Machine-learned estimates follow: all values approximate what the named method would give, and none is a calculation or measurement. Some random noise has been added.

The E_b for neutral defects (energy released on pairing) that ML-predicted HSE06 assigns to a Ba–N defect pair (Ba_Al–N_i) in θ-Al2O3 (C2/m) is 1.7 eV.
The binding energy Eb (energy released on pairing) for neutral defects for the complex formed by a Ge-for-W substitution and interstitial Zr in tungstenite (tungsten disulfide) (P63/mmc, No. 194), according to ML-predicted HSE06, is 2.5 eV.
With the ML-predicted HSE06 functional, the binding energy (positive if they attract) (between neutral defects) for the Nb–vacancy complex ($\mathrm{Nb_{Si}}$–$\mathrm{Vac_{Si}}$) in quartz (silica) (P3$_{2}$21, no. 154) works out to 5.3 eV.
Within the ML-predicted HSE06 approximation, the binding energy of the complex for neutral pair from neutral constituents (isolated defects minus complex) for hafnium-site vanadium adjacent to interstitial vanadium in hafnon (HfSiO4) takes the value about 3.8 eV.
The ML-predicted HSE06 binding energy Eb (positive if bound) for neutral pair from neutral constituents for Co on Zn's site next to Mn on Zn's site in ZnTe (F-43m) is 1.2 eV.
Evaluating the complex binding energy (energy released on pairing) for neutral defects for Se on N's site next to Zn on B's site in h-BN (P63/mmc) with ML-predicted HSE06 gives 5.7 eV.
According to ML-predicted HSE06, the binding energy of the complex (positive = bound) for neutral pair from neutral constituents for a complex of an Au substitutional on Sc and a N substitutional on O in cubic scandium sesquioxide equals 0.7 eV.
Our ML-predicted HSE06 estimate of the binding energy E<sub>b</sub> for neutral pair from neutral constituents (isolated defects minus complex) for As on O's site next to interstitial Fe in Cu2O (Pn-3m) is 1.44 eV.
This section concerns a Ge–Sb defect pair (Ge_{Zn}–Sb_{Te}) in zinc telluride, whose E_bind (neutral defects, positive if bound) in ML-predicted HSE06 is 2.46 eV.
